Rough figures, taken from calculations and perturbed at random.

In the case of Se substituting for Ge at the interface between GaAs and the Ge(001) substrate (1.55×10¹⁴ cm⁻²), the band offset shift (GaAs − Ge) from approximate HSE is 0.4 eV.
Going by approximate HSE, the band alignment shift δ(E_Ge − E_Si) for Sn in place of Ge or Si at the interface of Ge on Si(111) (1.95×10¹⁴ per cm²) should be about -0.02 eV.
Question: For Sc substituting for Ga or In at the In0.25Ga0.75As/GaAs(001) interface (1.56×10¹⁴ cm⁻²), what is the band offset shift (In0.25Ga0.75As − GaAs) in approximate HSE? Answer: -0.01 eV.
The approximate r²SCAN result for the band offset shift (In0.25Ga0.75N − GaN) of Sc in place of Ga or In at the interface of In0.25Ga0.75N on GaN(0001) (2.85×10¹⁴ per cm²) (remark: a nearly equal site gives another shift) is about 0.14 eV.
Using approximate r²SCAN, we find that the band offset shift (Si0.75Ge0.25 − Si) for C in place of Ge or Si at the interface of Si0.75Ge0.25 on Si(110) (1.19×10¹⁴ per cm²) (remark: the alloy is an ordered stand-in) is about -0.03 eV.
